# Surrogate-model predictions for real and hypothetical materials

We ran ML-r²SCAN on (CaO)0.515(WO3)0.475(Al2O3)0.01 glass (remark: a learned potential made the glass) and found that its low-frequency dielectric constant is 11. When trigonal BeAlCo2GeO7 (space group P3) is calculated with ML-r²SCAN, the G-modulus is 91 GPa. When wurtzite-structured BeO(11−20) with a Pt(001) overlayer is calculated with ML-r²SCAN+rVV10 (remark: this method failed a lab check), the ideal work of separation is 0.9 J/m^2. When Ca2CdNSb (space group Cmc21) is calculated with ML-r²SCAN+rVV10, the average electron effective mass is 0.4 m_0.